# Estimates from a network trained on simulations for possibly hypothetical materials (not simulated directly)

When a (114)-oriented surface of Ba₃Cu₄Sr₄ (space group Immm, orthorhombic) is calculated with ML-r2SCAN meta-GGA, the E_surf is 0.4 J/m².
We ran ML-r2SCAN meta-GGA on the (001) surface of TiGe3 (space group Pmma) and found that its E_surf is 1.0 J/m².
We ran ML-r2SCAN meta-GGA on a (112)-oriented surface of ordered Ta₀.₇₅Nb₀.₂₅Ir (space group Pmmm, orthorhombic) and found that its E_surf is 2.5 J/m².
We ran ML-r2SCAN meta-GGA on a (100)-oriented surface of LaBiScO₂ (space group Cmcm, orthorhombic) and found that its E_surf is 0.9 J/m².
We ran ML-r2SCAN meta-GGA on a (001)-oriented surface of Mn₂Tl₂O₇ (space group C2/m, monoclinic) and found that its E_surf is 0.6 J/m².
We ran ML-r2SCAN meta-GGA on a (011̄2)-oriented surface of Ge₂PbSe₃ (space group P3̄m1, trigonal) and found that its E_surf is 0.2 J/m².
When a (301)-oriented surface of Tm₄ZrN₅ (space group I4/m, tetragonal) is calculated with ML-r2SCAN meta-GGA, the E_surf is 1.4 J/m².
When a (105)-oriented surface of NiPtSi (space group I4₁md, tetragonal) is calculated with ML-r2SCAN meta-GGA, the E_surf is 1.6 J/m².
We ran ML-r2SCAN+rVV10 on a (001)-oriented surface of HfSc₅Se₇S₃ (space group C2, monoclinic) and found that its E_surf is 0.5 J/m².
We ran ML-r2SCAN meta-GGA on the (001) surface of Mg6Zn3CdHg2Se12 (space group Pmma) and found that its E_surf is 0.3 J/m².
We ran ML-r2SCAN+rVV10 on a (011̄5)-oriented surface of Ca₃Pm₃SbSnN₂ (space group R3̄m, rhombohedral) and found that its E_surf is 1.2 J/m².
When a (201)-oriented surface of La₂PtAg (space group P2₁/m, monoclinic) is calculated with ML-r2SCAN meta-GGA, the E_surf is 0.8 J/m².